ScZn contact on Si(110)
functional: ML-DFT (r2SCAN)
interface energy E_int: -0.13 J m-2

NiGe on GaN(0001)
functional: ML-DFT (r2SCAN)
interface energy E_int: 1.68 J m-2

Ni4B3 contact on Ga2AsSb(001)
functional: ML-DFT (r2SCAN)
interface energy E_int: 1.07 J m-2

Fe3Sn contact on AlSb(110)
functional: ML-DFT (r2SCAN)
interface energy E_int: 1.85 J m-2

IrGa contact on O-terminated diamond(111)
functional: ML-DFT (r2SCAN)
interface energy E_int: -3.08 J m-2

CoSi2 contact on ZnO(10-10)
functional: ML-DFT (r2SCAN)
interface energy E_int: 0.44 J m-2

CaGe contact on 4H-SiC(0001)
functional: ML-DFT (r2SCAN)
interface energy E_int: 1.89 J m-2

CoIn3 contact on InGaAs2(110)
functional: ML-DFT (r2SCAN)
interface energy E_int: 0.57 J m-2

HfMo2 contact on AlN(0001)
functional: ML-DFT (r2SCAN)
interface energy E_int: 1.82 J m-2

Y5Ge3 contact on Si(001), with segregated Ga
functional: ML-DFT (r2SCAN)
interface energy E_int: 0.11 J m-2

ScRu contact on GaAs(001)
functional: ML-DFT (r2SCAN)
interface energy E_int: -0.37 J m-2

Zr6FeAl2 contact on In2AsP(110)
functional: ML-DFT (r2SCAN)
interface energy E_int: -0.74 J m-2

AuIn2 contact on GaN(000-1)
functional: ML-DFT (r2SCAN)
interface energy E_int: 1.51 J m-2

WB contact on AlGaSb2(110)
functional: ML-DFT (r2SCAN)
interface energy E_int: 1.55 J m-2

Ti3Ga contact on Si(001)
functional: ML-DFT (r2SCAN)
interface energy E_int: 0.11 J m-2

Rh2Si contact on ZnO(000-1)
functional: ML-DFT (r2SCAN)
interface energy E_int: 0.89 J m-2

TaV2 contact on Si(111)
functional: ML-DFT (r2SCAN)
interface energy E_int: -0.09 J m-2

NbCo2Ga on β-Ga2O3(100)
functional: ML-DFT (r2SCAN)
interface energy E_int: 1.73 J m-2

ScIr on Ge(001)
functional: ML-DFT (r2SCAN)
interface energy E_int: 0.69 J m-2

PdSb on InAs(001)
functional: ML-DFT (r2SCAN)
interface energy E_int: 0.68 J m-2

ScGa3 contact on ZnO(10-10)
functional: ML-DFT (r2SCAN)
interface energy E_int: -2.49 J m-2

Pd5B2 on BeTe(001)
functional: ML-DFT (r2SCAN)
interface energy E_int: 0.78 J m-2

NbRh contact on diamond(110)
functional: ML-DFT (r2SCAN)
interface energy E_int: 3.72 J m-2

NiAs on SiGe(001)
functional: ML-DFT (r2SCAN)
interface energy E_int: 0.76 J m-2

Mg2Er contact on Ga2AsP(110)
functional: ML-DFT (r2SCAN)
interface energy E_int: -1.11 J m-2

SbP2 on InGaAs2(001)
functional: ML-DFT (r2SCAN)
interface energy E_int: 0.54 J m-2

HfC on In2AsP(001)
functional: ML-DFT (r2SCAN)
interface energy E_int: 0.69 J m-2

La3S4 contact on AlGaSb2(001)
functional: ML-DFT (r2SCAN)
interface energy E_int: 0.44 J m-2

NbAl3 on Si(111), with segregated P
functional: ML-DFT (r2SCAN)
interface energy E_int: 1.11 J m-2

Pt2Sn3 on InAlP2(001)
functional: ML-DFT (r2SCAN)
interface energy E_int: 0.77 J m-2

V3Sn contact on ZnO(000-1)
functional: ML-DFT (r2SCAN)
interface energy E_int: -1.58 J m-2

TiPt8 on InAlAs2(001)
functional: ML-DFT (r2SCAN)
interface energy E_int: 0.03 J m-2